Estimated by a model fitted to DFT

| formula | symmetry | case | theory | remark | ε(1-/2-) − E_v [eV] |
|---|---|---|---|---|---|
| hafnium oxide HfO2 | Pca21 | S-on-O substitution neighboring a Ta-on-Hf substitution | ML-predicted DFT-HSE06 | shallow levels aren't counted | 5.17 |